Predictions of a model fitted to DFT for real and hypothetical materials (not calculations)

According to ML-HSE06 hybrid DFT, Nd2Cu3(SeO3)6 (P-1) (remark: 4f levels left out) has a predicted band gap Eg of 3.8 eV.

According to ML-HSE06 hybrid DFT, ZnNiC4O4F8 (C2/m) has a predicted band gap Eg of 5.7 eV.

At the ML-GW (G0W0 from r2SCAN) level, In2SbP (I-42d) shows a predicted band gap Eg of 0.8 eV.

According to ML-QSGW, Bi2MoO6 (P-421m) has a predicted band gap Eg of 3.9 eV.

At the ML-HSE06 hybrid DFT level, Fe2ZnGeO4 (P2/c) shows a predicted band gap Eg of 1.7 eV.

According to ML-HSE06 hybrid DFT, NaNbCo6O12 (Pmna) has a predicted band gap Eg of 3.1 eV.

According to ML-HSE06 hybrid DFT, Ca5P2Te2 (Cmce) has a predicted band gap Eg of 2.0 eV.

According to ML-HSE06 hybrid DFT, InGaAl2N4 (I-4) has a predicted band gap Eg of 3.3 eV.

According to ML-HSE06 hybrid DFT, NaEuTiO4 (Pbcm) has a predicted band gap Eg of 3.1 eV.

At the ML-HSE06 hybrid DFT level, GaCrF3 (P-1) shows a predicted band gap Eg of 1.9 eV.

At the ML-HSE06 hybrid DFT level, NCl3O (C2) shows a predicted band gap Eg of 3.7 eV.

According to ML-HSE06 hybrid DFT, InCrBr3 (C2/m) has a predicted band gap Eg of 2.0 eV.